Estimated by a model fitted to DFT

{"compound": "HfZrO4", "space_group": "Pc", "system": "Se_O-W_Hf complex, an ordered alloy", "method": "ML-predicted HSE06", "binding energy (positive if they attract) (Se_O(+4) + W_Hf(+2) → Se_O–W_Hf(+6)) [eV]": -0.75}
{"compound": "monoclinic ZrO2", "system": "zinc on the zirconium site beside tantalum substituting for zirconium", "method": "ML-HSE06", "fixed-charge binding energy for Ta_Zr(0) + Zn_Zr(-2) → Ta_Zr–Zn_Zr(-2) [eV]": 0.16}
{"compound": "rhombohedral LaAlO3", "system": "substitutional As on the O sublattice next to Mg replacing a La atom", "method": "ML-predicted HSE06", "binding energy at E_F = the valence band's top [eV]": 1.9}
{"compound": "diamond-cubic Ge", "space_group": "Fd-3m", "system": "In at a Ge site next to a Mn_i interstitial", "method": "estimated HSE06", "neutral binding energy [eV]": 1.14}
{"compound": "zinc-blende GaAs", "space_group": "F-43m", "system": "complex of phosphorus in place of one arsenic atom and a carbon interstitial", "method": "estimated HSE06", "binding energy for E_F pinned at the conduction band's bottom [eV]": 0.46}
{"compound": "θ-Al2O3", "system": "single Cl atom replacing O immediately neighbouring N occupying one O site", "method": "surrogate HSE06", "binding energy for Cl_O(+1) + N_O(0) → Cl_O–N_O(+1) [eV]": 0.13}
{"compound": "alpha-SnO", "system": "complex of F at an O site and a Be interstitial", "method": "surrogate HSE06", "binding energy (positive if they attract) (Fermi level at mid-gap) [eV]": -0.41}
{"compound": "monoclinic HfO2", "system": "rhenium replacing a hafnium atom paired with tungsten replacing a hafnium atom", "method": "ML-HSE06", "binding energy (positive if they attract) (Re_Hf(+3) + W_Hf(+2) → Re_Hf–W_Hf(+5)) [eV]": -1.11}
{"compound": "tetragonal SrTiO3", "system": "single Cl interstitial as a nearest neighbour of Co at an interstitial site", "method": "ML-HSE06", "binding energy (positive if they attract) (Cl_i(+1) + Co_i(+3) → Cl_i–Co_i(+4)) [eV]": 0.17}
{"compound": "cubic Sc2O3", "space_group": "Ia-3", "system": "nearest-neighbor pair of a Cl atom at an interstitial site and Al in place of one Sc atom", "method": "ML-HSE06", "binding energy (positive if they attract) (Al_Sc(+1) + Cl_i(+1) → Al_Sc–Cl_i(+2)) [eV]": 0.76}
{"compound": "zinc-blende CdTe", "system": "nearest-neighbor pair of P in place of one Te atom and As on the Te site", "method": "ML-HSE06", "binding energy (positive if they attract) (between neutral defects) [eV]": 0.82}
{"compound": "zinc-blende ZnS", "system": "interstitial F next to interstitial Na", "method": "ML-HSE06", "charge-conserving binding energy for F_i(0) + Na_i(+1) → F_i–Na_i(+1) [eV]": 0.27}
{"compound": "wurtzite AlN", "system": "Re_Al substitution next to a vacant nitrogen site", "method": "ML-estimated HSE06", "binding energy of the -1 complex [eV]": 2.77}
{"compound": "periclase (MgO)", "system": "zirconium substituting for magnesium next to a F_i interstitial", "method": "surrogate HSE06", "neutral binding energy [eV]": 5.24}
{"compound": "4H-SiC", "system": "one Ge atom in place of a host Si atom next to Al occupying one C site", "method": "ML-HSE06", "binding energy (positive if they attract) (Al_C(+2) + Ge_Si(0) → Al_C–Ge_Si(+2)) [eV]": 0.23}
{"compound": "cubic In2O3", "system": "nearest-neighbor pair of a Cd atom occupying an In site and a Ba_In substitution", "method": "surrogate HSE06", "binding energy for Ba_In(0) + Cd_In(0) → Ba_In–Cd_In(0) [eV]": 0.76}
{"compound": "hexagonal La2O3", "system": "nearest-neighbour pair of a single S atom replacing O and the Ni_i defect", "method": "surrogate HSE06", "binding energy for S_O(+2) + Ni_i(+2) → S_O–Ni_i(+4) [eV]": 0.02}
{"compound": "SiGe, ordered as zinc blende (the real alloy is random)", "system": "Al on Si's site next to F on Si's site", "method": "estimated HSE06", "Fermi-level-dependent binding energy at mid-gap [eV]": 0.7}
{"compound": "rutile GeO2", "system": "As on O's site next to Cd on Ge's site", "method": "ML-HSE06", "binding energy (positive if they attract) (between neutral defects) [eV]": 2.96}
{"compound": "tungstenite (WS2)", "space_group": "P63/mmc", "system": "Y on the W site next to a Na interstitial", "method": "ML-HSE06", "fixed-charge binding energy (q = 0) [eV]": 0.59}
{"compound": "β-Ga2O3", "system": "Lu on Ga's site next to interstitial Li", "method": "ML-HSE06", "charge-conserving binding energy for Lu_Ga(0) + Li_i(+1) → Lu_Ga–Li_i(+1) [eV]": 0.06}
{"compound": "zinc-blende InP", "system": "As_P substitution next to substitutional K on the In sublattice", "method": "ML-estimated HSE06", "neutral-state association energy [eV]": 0.29}
{"compound": "silicon", "system": "Ag_Si-C_i complex", "method": "ML-HSE06", "binding energy (attraction positive) for Ag_Si(-1) + C_i(-1) → Ag_Si–C_i(-2) [eV]": 1.48}
{"compound": "zinc-blende ZnSe", "space_group": "F-43m", "system": "1NN complex of Ca at a site normally held by Zn with an extra H atom between lattice sites", "method": "surrogate HSE06", "pair binding energy (Ca_Zn(0) + H_i(-1) → Ca_Zn–H_i(-1)) [eV]": 0.23}